Machine-learned estimates follow: all values approximate what the named method would give, and none is a calculation or measurement. Some random noise has been added.

Our ML-predicted r2SCAN estimate of the best-site segregation energy for a single N atom replacing Si sitting between the Lu film and the SiGe(110) surface (remark: an idealized interface) is about -3.8 eV.
We consider one Zr atom in an interstitial position at an interface site in the Ta2B (relaxed from COD 1511330)/Si(111) stack (remark: an idealized interface), for which the ML-predicted r2SCAN interface segregation energy (referenced to the dopant inside the semiconductor, negative if the best interface site attracts it) is -3.3 eV.
ML-predicted r2SCAN puts the minimum segregation energy (interface minus semiconductor interior, at the most favourable site) for Se occupying one Si site at the Cr3Si/Si(001) interface (remark: an idealized interface) at about -2.0 eV.
ML-predicted r2SCAN predicts the interfacial dopant segregation energy for the Mo interstitial at an interface site in the Hf/Si(001) stack (remark: an idealized interface) to be -1.5 eV.
What does ML-predicted r2SCAN give for the segregation energy (minimum dopant energy over interface sites minus its energy within the semiconductor) of the Ti interstitial at the VGe2/SiGe(001) interface (remark: an idealized interface)? -2.8 eV.
This section concerns a single Cr interstitial in the interfacial region of TaB/Si(110) (remark: an idealized interface), whose segregation energy (dopant energy at the best interface site minus that inside the semiconductor) in ML-predicted r2SCAN is -1.7 eV.
